{"compound": "BeS", "space_group": "Pmn21", "method": "ML-r2SCANh", "electronic permittivity": 4.78}
{"compound": "Ag2Sn2Mg", "space_group": "C2/m", "method": "ML-r2SCAN", "plasma frequency [eV]": 6.06}